A fitted model's guesses for materials that may not exist (not calculations)

Calculations on a TiSb/GaSb(001) stack with ML-r2SCAN with HSE06 band edges (remark: this method failed a lab check) yield an electron barrier height of 0.38 eV.
Calculations on a Ni$_{2}$In/6H-SiC(0001) stack with ML-r2SCAN with HSE06 band edges (remark: this method failed a lab check) yield an electron barrier height of 1.11 eV.
With ML-r2SCAN with HSE06 band edges, we obtain for Y3Au2 on Si(111), with segregated Pt (remark: this method failed a lab check) an electron barrier height of 0.31 eV.
With ML-r2SCAN with HSE06 band edges, we obtain for a HfNi$_{2}$Si$_{2}$/GaP(001) stack (remark: this method failed a lab check) an electron barrier height of 1.19 eV.
Calculations on a PtTe$_{2}$/4H-SiC(000$\bar{1}$) stack with ML-r2SCAN with HSE06 band edges (remark: this method failed a lab check) yield an electron barrier height of 1.58 eV.
Calculations on a V$_{2}$Ga$_{5}$/GaSb(110) stack with ML-r2SCAN with HSE06 band edges (remark: this method failed a lab check) yield an electron barrier height of 0.42 eV.
Calculations on a WGe$_{2}$/Ga$_{2}$AsSb(001) stack with ML-r2SCAN with HSE06 band edges (remark: this method failed a lab check) yield an electron barrier height of 0.14 eV.
With ML-r2SCAN with HSE06 band edges, we obtain for a VB/InGaP$_{2}$(001) stack (remark: this method failed a lab check) an electron barrier height of 0.80 eV.
With ML-r2SCAN with HSE06 band edges, we obtain for Sn on ZnO(0001) (remark: this method failed a lab check) an electron barrier height of -0.18 eV.
Calculations on a RuZn$_{3}$/CdTe(001) stack with ML-r2SCAN with HSE06 band edges (remark: this method failed a lab check) yield an electron barrier height of 0.27 eV.
With ML-r2SCAN with HSE06 band edges, we obtain for Zr2Ga on Si(001), with segregated Mo (remark: this method failed a lab check) an electron barrier height of 0.25 eV.
With ML-r2SCAN with HSE06 band edges, we obtain for a Cr$_{3}$Ge/InGaAs$_{2}$(110) stack (remark: this method failed a lab check) an electron barrier height of -0.11 eV.
With ML-r2SCAN with HSE06 band edges, we obtain for a HfRh/BeTe(110) stack (remark: this method failed a lab check) an electron barrier height of 1.55 eV.
With ML-r2SCAN with HSE06 band edges, we obtain for ScPd on β-Ga2O3(100) (remark: this method failed a lab check) an electron barrier height of 0.05 eV.
With ML-r2SCAN with HSE06 band edges, we obtain for a Ni$_{5}$Ga$_{3}$/GaN(10$\bar{1}$0) stack (remark: this method failed a lab check) an electron barrier height of 1.20 eV.
With ML-r2SCAN with HSE06 band edges, we obtain for a TiSi$_{2}$/AlN(000$\bar{1}$) stack (remark: this method failed a lab check) an electron barrier height of 2.17 eV.
Calculations on CrSi on Si(001), with segregated In with ML-r2SCAN with HSE06 band edges (remark: this method failed a lab check) yield an electron barrier height of 0.61 eV.
With ML-r2SCAN with HSE06 band edges, we obtain for a VRh$_{3}$/O-terminated diamond(110) stack (remark: this method failed a lab check) an electron barrier height of 3.38 eV.
Calculations on a ScB$_{12}$/AlGaN$_{2}$(0001) stack with ML-r2SCAN with HSE06 band edges (remark: this method failed a lab check) yield an electron barrier height of 1.60 eV.
Calculations on Ag3Sb on GaN(000-1) with ML-r2SCAN with HSE06 band edges (remark: this method failed a lab check) yield an electron barrier height of 2.21 eV.
Calculations on a RhPb/4H-SiC(000$\bar{1}$) stack with ML-r2SCAN with HSE06 band edges (remark: this method failed a lab check) yield an electron barrier height of 1.32 eV.
With ML-r2SCAN with HSE06 band edges, we obtain for a V$_{5}$Si$_{3}$/GaN(000$\bar{1}$) stack (remark: this method failed a lab check) an electron barrier height of 0.61 eV.
With ML-r2SCAN with HSE06 band edges, we obtain for a Sc$_{2}$Pt/AlGaSb$_{2}$(001) stack (remark: this method failed a lab check) an electron barrier height of 0.28 eV.
Calculations on an Y$_{3}$Ge$_{5}$/4H-SiC(0001) stack with ML-r2SCAN with HSE06 band edges (remark: this method failed a lab check) yield an electron barrier height of 1.18 eV.
With ML-r2SCAN with HSE06 band edges, we obtain for a ScIr/diamond(001) stack (remark: this method failed a lab check) an electron barrier height of 4.32 eV.
With ML-r2SCAN with HSE06 band edges, we obtain for a RhSn/GaN(000$\bar{1}$) stack (remark: this method failed a lab check) an electron barrier height of 1.66 eV.
With ML-r2SCAN with HSE06 band edges, we obtain for a ScGe/CdS(000$\bar{1}$) stack (remark: this method failed a lab check) an electron barrier height of 0.17 eV.
Calculations on a NiAs$_{2}$/O-terminated diamond(111) stack with ML-r2SCAN with HSE06 band edges (remark: this method failed a lab check) yield an electron barrier height of 3.88 eV.
Calculations on a Rh$_{3}$Se$_{8}$/SiGe(001) stack with ML-r2SCAN with HSE06 band edges (remark: this method failed a lab check) yield an electron barrier height of 0.52 eV.
Calculations on a NiB/N-terminated diamond(001) stack with ML-r2SCAN with HSE06 band edges (remark: this method failed a lab check) yield an electron barrier height of 3.29 eV.
With ML-r2SCAN with HSE06 band edges, we obtain for ErZn12 on InAlAs2(001) (remark: this method failed a lab check; 4f levels left out) an electron barrier height of 0.44 eV.
With ML-r2SCAN with HSE06 band edges, we obtain for an YPt$_{2}$/4H-SiC(000$\bar{1}$) stack (remark: this method failed a lab check) an electron barrier height of 1.08 eV.